Machine-learning estimates, not calculations

4H-SiC (P63mc), Mg on Si's site next to Na on C's site by estimated HSE06 (remark: shallow levels aren't counted) => E_C − ε(+2/+1) 2.45 eV
wurtzite GaN, complex of one Ni atom in an interstitial position and the Ga vacancy at nearest-neighbour separation by ML-predicted HSE06 (remark: shallow levels aren't counted) => transition level below conduction band (-1/-2) 0.54 eV